Q: What does ML-HSE06 give for rubidium chlorate (R3m)?
A: The estimated band gap is 6.83 eV.